Estimates, from a fitted model

# ML-estimated highest phonon frequency [cm⁻¹]
Li2Cu3GaO8: 654
K2W0.98Mo0.02O4: 948
Rb2Zn3Se4: 246
Cu13Ge3MoSe16: 303
BaGaGeF: 284
Y2MgSnO6: 674
GaCo3Te2: 284
Ho0.98Ba0.02MnO14: 1405
K0.97Ca0.02FeMn0.03Zn0.01S1.98: 410
KGaTe2: 227
Hf0.07Si0.93O2: 1184
Li2CuWMoO8: 933
CeSc2TeBr7: 273
C0.5In0.5 (No. 227): 656
Cs3OsSnI9: 195
CsNdCuS3: 332